According to ML-r2SCAN on a learned potential's paths, N vacancy migration in ordered Ga0.5In0.5N (Pmc2_1) (ion charge: -3, path: the easiest) has a migration barrier of 1.96 eV. At the ML-HSE06 on a learned potential's paths level, Cd vacancy migration in CdSiO3 (R-3) (ion charge: 2, path: the easiest) shows a migration barrier of 0.64 eV. At the ML-r2SCAN on a learned potential's paths level, Rh vacancy migration in V7Rh (I4/mmm) (path: the easiest) shows a migration barrier of 2.41 eV. According to ML-r2SCAN on a learned potential's paths, Cu vacancy migration in Cu3Ag2Se3 (Pmmn) (path: the easiest) has a migration barrier of 0.36 eV. At the ML-r2SCAN+rVV10 on a learned potential's paths level, Li vacancy migration in LiTlSe2 (I-42d) (ion charge: 1, path: the easiest) shows a migration barrier of 0.63 eV. At the ML-r2SCAN on a learned potential's paths level, O vacancy migration in β-ZnMoO4 (ion charge: -2, path: the easiest) shows a migration barrier of 0.95 eV. At the ML-r2SCAN on a learned potential's paths level, Ca vacancy migration in Ca4EuO(AlO3)3 (Cm) (ion charge: 2, path: the easiest) shows a migration barrier of 1.06 eV. At the ML-HSE06 on a learned potential's paths level, Be vacancy migration in Be2HgTeSe2 (Cmc2_1) (ion charge: 2, path: the easiest) shows a migration barrier of 1.17 eV. At the ML-r2SCAN on a learned potential's paths level, Ti migration by the vacancy mechanism in Zn2Rh5ZrTi2 (P4/mbm) (path: the easiest) shows a migration barrier of 2.10 eV. According to ML-r2SCAN on a learned potential's paths, Sc vacancy migration in Ca3Sc4O9 (C2/m) (ion charge: 3, path: the easiest) has a migration barrier of 2.09 eV. According to ML-r2SCAN on a learned potential's paths, Ag_{i} migration in Rh4AgIn5 (P4/mmm) (path: the easiest) has a migration barrier of 0.31 eV. At the ML-r2SCAN on a learned potential's paths level, N vacancy migration in ScVN2 (P4/mmm) (path: the easiest) shows a migration barrier of 2.33 eV. According to ML-r2SCAN on a learned potential's paths, Ca migration by the vacancy mechanism in Ca(N3)2 (Fddd) (charge: 2, path: the easiest) has a migration barrier of 1.99 eV. According to ML-HSE06 on a learned potential's paths, Cs_{i} migration in CsSr4GeSbP4 (P-1) (ion charge: 3, path: the easiest) has a migration barrier of 0.35 eV. At the ML-HSE06 on a learned potential's paths level, Te migration by the vacancy mechanism in TeO2 (Ima2) (charge: 2, path: the easiest) shows a migration barrier of 1.35 eV. At the ML-r2SCAN on a learned potential's paths level, O migration by the vacancy mechanism in Bi2In3O8 (C2/m) (path: the easiest) shows a migration barrier of 0.81 eV. At the ML-r2SCAN on a learned potential's paths level, Ru vacancy migration in SeRu7 (Im-3m) (path: the easiest) shows a migration barrier of 1.89 eV. At the ML-HSE06 on a learned potential's paths level, O vacancy migration in RbY4TaO9 (P2_1/m) (ion charge: -2, path: the easiest) shows a migration barrier of 0.75 eV. At the ML-r2SCAN on a learned potential's paths level, Cs vacancy migration in CsTh2Te3 (P4/mmm) (path: the easiest) shows a migration barrier of 0.63 eV. At the ML-r2SCAN on a learned potential's paths level, O vacancy migration in CaMnMo2O8 (I-4m2) (ion charge: -2, path: the easiest) shows a migration barrier of 0.59 eV. At the ML-HSE06 on a learned potential's paths level, In migration by the vacancy mechanism in Hg3In2Se6 (R3) (charge: 3, path: the easiest) shows a migration barrier of 1.08 eV. According to ML-r2SCAN on a learned potential's paths, Te migration by the interstitial mechanism in Rh7Bi4Te4 (C2/m) (path: the easiest) has a migration barrier of 0.57 eV. According to ML-HSE06 on a learned potential's paths, Hg_{i} migration in Hg2Ge2NP3 (C2) (ion charge: 2, path: the easiest) has a migration barrier of 0.55 eV. At the ML-r2SCAN on a learned potential's paths level, C vacancy migration in Hf2SiC (P3m1) (path: the easiest) shows a migration barrier of 3.31 eV.